W23Re3GeAs (P4mm) by ML-r2SCAN => magnetization M 0.000 Bohr magnetons per atom
C2H12CuN8O8 (P2) by ML-r2SCAN+rVV10 shifted to the HSE06 gap => RI at 589 nm 1.72